Surrogate-model predictions

| Compound | Method | Remark | Work of separation (WoS) [J/m2] |
|---|---|---|---|
| orthorhombic PtGe2(010)/orthorhombic In4Se3(010) interface | ML-estimated r2SCAN+rVV10 | this method failed a lab check: work of separation | 0.59 |